CoAl2Se4 (space group P-3) by ML-HSE06 -> predicted band gap 2.2 eV
57.6ZrO2-17.6Ta2O5-24.7GeO2 glass (mol%) by ML-r2SCAN (remark: a learned potential made the glass) -> static dielectric constant ε0 18
SiO2(101) [I-42d]/AgCl(100) stack by ML-r²SCAN+rVV10 (remark: this method failed a lab check) -> work of interfacial separation 1.2 J m⁻²
hexagonal Hf1 Li2 N2 (space group P63/mmc, No. 194), Vac_N (q = 0), under nitrogen-rich conditions by ML-PBEsol -> formation energy E_f 4.0 eV
monoclinic F2 O3 S1 Ti1 (space group P21/m, No. 11) by ML-r²SCAN+rVV10 -> effective mass (holes) 2.8 m_e
amorphous As14Ge5Se81 by ML-r²SCAN+D3 (remark: a learned potential made the glass) -> form. energy 0.0 eV/atom
orthorhombic Ge5 Zr3 (space group Cmce, No. 64) by ML-r²SCAN+rVV10 -> bulk modulus B 122 GPa
Ba5Sr5I4O8 (space group Pnnm), (221) surface by ML-r2SCAN -> surface formation energy 0.5 J m⁻²
rhombohedral Cs4 O6 Os1 (space group R-3c, No. 167) by ML-r2SCAN -> lattice contribution to the thermal conductivity at 300 K (directional average, single isotope per element, r2SCAN + BTE) 0.8 W m⁻¹ K⁻¹
rhombohedral Ac2 Ag3 Au8 Zn9 (space group R-3m, No. 166), (11-23) face by ML-r2SCAN -> electron work function 3.9 eV
orthorhombic vanadyl trifluoride (space group P212121, No. 19) by ML-r²SCAN+rVV10 -> predicted band gap 3.4 eV
orthorhombic lithium indium sulfide (space group Pmc21, No. 26) by ML-GW (G0W0 from r²SCAN) -> predicted band gap 3.6 eV
monoclinic Ca9 Hf1 N18 Th6 Zr2 (space group C2/m, No. 12) by ML-r2SCAN (remark: without LO-TO splitting) -> highest-frequency Γ mode without LO–TO splitting 619 cm⁻¹
monoclinic PoO2(O2)·4H2O (space group C2/c, No. 15) by ML-r²SCAN+rVV10 -> shear modulus G 17 GPa
trigonal Co3 Fe1 Ga2 (space group P-3m1, No. 164), (10-12) face by ML-r2SCAN -> surface formation energy 2.0 J m⁻²
triclinic Ca1 Cr2 O6 P1 (space group P1, No. 1) by ML-r²SCAN+U -> electron band mass 6 m_e
PbSe(100)/ScPdSb(100) stack, lattice match 3 by ML-r²SCAN+rVV10 with HSE06 band edges -> band offset VBM(PbSe) − VBM(ScPdSb) -1.0 eV
cubic Mo2 Sc1 Si1 (space group F-43m, No. 216) by ML-HSE06 -> predicted band gap 0.0 eV
triclinic Hf1 O8 Ti3 (space group P-1, No. 2), Zr_Hf by ML-HSE06 (remark: further charges may be stable) -> (0/1−) level relative to the valence band maximum 4.0 eV
Fe2Rh4InGa (space group P4/mmm), (001) surface by ML-r2SCAN -> surface formation energy 2.1 J m⁻²
hexagonal P1 Si2 Zr6 (space group P-62m, No. 189) by ML-r2SCAN -> shear modulus G 83 GPa
tetragonal Ir1 Ru2 (space group I4/mmm, No. 139), interchange of one Ir atom and one Ru atom, charge: 0 by ML-r2SCAN -> site-exchange energy for two neighboring atoms 0.2 eV
Fm-3m CaS(100) on Pbam PbZrO3(100) by ML-r²SCAN+rVV10 with HSE06 band edges -> band offset VBM(CaS) − VBM(PbZrO3) 0.0 eV
monoclinic anhydrous sodium sulfate (space group P21/c, No. 14) by ML-r²SCAN+rVV10 -> lattice contribution to the thermal conductivity at 300 K (directional average, single isotope per element, r2SCAN + BTE) 1.3 W m⁻¹ K⁻¹
interface between amorphous B0.9Ni0.1O1.45 and 4H-SiC by ML-r²SCAN with hybrid band edges (remark: a learned potential made the glass; this method failed a lab check) -> conduction band offset (barrier for electrons) 3.1 eV
Nb3MoTe2 (space group P4mm) by ML-r²SCAN+rVV10 -> predicted band gap 0.0 eV
Fe (space group Pm-3n), dilute Te solute by ML-r2SCAN -> enthalpy of solution from the pure element 1.1 eV
Ag3Ti on amorphous HfSiO4 by ML-r2SCAN (remark: a learned potential made the glass) -> work of separation W_sep without relaxation 0.8 J m⁻²
CdTe(110) with a V5Si3 overlayer by ML-r2SCAN -> γ_int 1.7 J m⁻²
cubic O8 Sn1 Zr3 (space group Ia-3, No. 206), migration of the O vacancy, ion charge: 1, path: the easiest by ML-r²SCAN on a learned potential's paths -> activation energy for migration 0.7 eV
trigonal Ba1 In2 Sn2 (space group P-3m1, No. 164) by ML-r2SCAN -> intraband plasma frequency 2.6 eV
orthorhombic Ca2 N2 Ni1 Rh1 (space group Pmmm, No. 47), (110) face by ML-PBEsol -> surface formation energy 1.4 J m⁻²